These calculated values have been blurred a little, so none is exact.

For reference, the approximate r2SCAN+rVV10 with HSE06 band edges n-type SBH for Bi(0001) on a BaWO4(001) (scheelite structure) substrate is 2.8 eV.
Within approximate r2SCAN, the segregation energy relative to bulk silicon for Cl as an interstitial at the interface of Si0.5Ge0.5 on Si(001) (1.69×10¹⁴ per cm²) (remark: the alloy is an ordered stand-in) comes to -0.05 eV.
At the approximate PBE0 level, the transition level ε(−/0) measured from the VBM for Ti on Hf's site next to Y on Hf's site in HfSiO4 (I41/amd) is about 1.3 eV.
Checked the approximate r2SCAN (VASP, relaxed) electron Schottky barrier shift ΔφBn for the P_Si defect with 1 Ge and 3 Si in its coordination shell at site 1 in plane 3 of the Si0.5Ge0.5/a-Ti0.50(Si,Ge)0.50 junction (wide sample 10) and got about -0.26 eV.
The approximate HSE06 functional places the binding energy of the complex (positive if bound) for neutral pair from neutral constituents for B substituting for Si next to a Cu interstitial in alpha-quartz SiO2 at about 5.62 eV.
This section concerns B migration by the interstitial mechanism in SiC (P63mc, 4H, charge +1), whose migration energy barrier Em parallel to the (0 0 1) plane in approximate r2SCAN is about 1.03 eV.
